## Ru7Nb3O20 in Cmmm, (132)-oriented surface
ML-r²SCAN+rVV10 results
γ_surf: 1.68 J/m²

## TaCoB2Pt2 in I-4m2, (116)-oriented surface
ML-GGA-PBEsol results
γ_surf: 2.09 J/m²

## alpha-Ca2SiO4 in P-3m1, (11-21)-oriented surface
ML-r²SCAN results
γ_surf: 1.14 J/m²

## PtGa2 in Fm-3m, (331) surface
ML-r²SCAN results
γ_surf: 1.12 J/m²

## La3Ta2Sb6 in I4/mmm, (110)-oriented surface
ML-r²SCAN results
γ_surf: 0.71 J/m²

## CaLaGaTiO6 in R3, (01-15)-oriented surface
ML-r²SCAN results
γ_surf: 1.29 J/m²

## GdCo2Ge2 in I4/mmm, (001)-oriented surface
ML-r²SCAN results
γ_surf: 1.45 J/m²

## Be2IrSi3 in P2_12_12_1, (101)-oriented surface
ML-r²SCAN results
γ_surf: 1.39 J/m²